# Predictions of a model fitted to DFT for possibly hypothetical materials (not first-principles results)

We ran ML-DFT-r2SCAN on a neutral Sr vacancy in MgZr2Sr3 (Pnma) (Sr-rich) and found that its ΔEf is 1.3 eV. When a neutral P vacancy in Pd4Be3P (P4/mmm) (P-rich) is calculated with ML-DFT-r2SCAN, the ΔEf is 0.5 eV. We ran ML-DFT-r2SCAN on the neutral V_Co defect in Co7C3 (Pnma) (Co-rich regime) and found that its ΔEf is 0.8 eV. We ran ML-r2SCAN+rVV10 on the neutral V_S defect in Pa2FeS6 (P21/c) (S-rich regime) and found that its ΔEf is 1.5 eV. We ran ML-DFT-r2SCAN on the neutral V_Si defect in CuMgSi (Pnma) (Si-rich regime) and found that its ΔEf is 1.4 eV. When the neutral V_O defect in Ti2GeMoP6O24 (R3) (O-rich regime) is calculated with ML-r2SCAN+U, the ΔEf is 3.1 eV. We ran ML-DFT-r2SCAN on the neutral V_Sr defect in Pd3NiSr2Ge4 (P-4m2) (Sr-rich regime) and found that its ΔEf is 3.7 eV. When the neutral V_Sr defect in CaSr2SbO6 (C2/m) (Sr-rich regime) is calculated with ML-DFT-r2SCAN, the ΔEf is 8.8 eV. We ran ML-r2SCAN+U on the neutral v_O defect in VScO4 (Pnma) (O-rich regime) and found that its ΔEf is 4.7 eV. When a neutral Cd vacancy in C16H14CdN2O6 (Pbam) (Cd-rich) is calculated with ML-r2SCAN+rVV10, the ΔEf is 5.1 eV. We ran ML-r2SCAN+rVV10 on the neutral V_Te defect in BiBa3KTe2 (Cc) (Te-rich regime) and found that its ΔEf is 4.5 eV. We ran ML-DFT-r2SCAN on the neutral V_C defect in AlLiB4C4 (P21/c) (C-rich regime) and found that its ΔEf is 3.3 eV.